Compound; Symmetry; Functional; Crystal binding energy relative to isolated atoms [eV/atom]
Cs3Ca2SrBr9; P-3m1; ML-r2SCAN+rVV10; 3.7
SiSbAsSe5; Imm2; ML-r2SCAN+rVV10; 3.3
Ti6Pd2N; P21/c; ML-DFT (r2SCAN); 5.4
SrNb8Ni3; R3m; ML-DFT (r2SCAN); 5.5
Ti12InGa3; R3; ML-DFT (r2SCAN); 4.4
FrSe4; Pbcm; ML-r2SCAN+rVV10; 2.8
TiTaW4; Cmmm; ML-DFT (r2SCAN); 7.5
VIr4Sb3; I4/mmm; ML-DFT (r2SCAN); 5.3
Sr3MoO5; I4/mcm; ML-DFT (r2SCAN); 5.5
ScTi2Ta2PbC6; P63/mmc; ML-DFT (r2SCAN); 7.0
TlThVTe5; Pmma; ML-r2SCAN+rVV10; 4.0
CaPd5Au6; Cmmm; ML-DFT (r2SCAN); 3.9
Mg8IrAu7Ge8; F-43m; ML-DFT (r2SCAN); 3.5
CaZnNiP; P21/m; ML-DFT (r2SCAN); 3.6
NaBeAlAsN; Imm2; ML-r2SCAN+rVV10; 4.1
CsZr2(AsO4)3; R-3c; ML-r2SCAN+rVV10; 5.5
Th3Bi2C2; C2/m; ML-r2SCAN+rVV10; 6.4
BaPu2S4; Cmcm; ML-r2SCAN+rVV10; 5.4
LaRh4Zn8; I4/mmm; ML-DFT (r2SCAN); 3.3
Si7Te4S10; Ibam; ML-r2SCAN+rVV10; 4.1
LaMg3Zn2; C2/m; ML-DFT (r2SCAN); 2.2
La2Y2AlAg4Au; P42/mmc; ML-DFT (r2SCAN); 3.9
Zr6Sc2Ge4PPd; Pm-3m; ML-DFT (r2SCAN); 5.6
LaNi4Sc8; I4/mmm; ML-DFT (r2SCAN); 4.5